| Crystal | Space group | Theory | Electronic dielectric constant |
|---|---|---|---|
| hexagonal Sc(OH)3 | P6_3/m | ML-r2SCANh | 3.10 |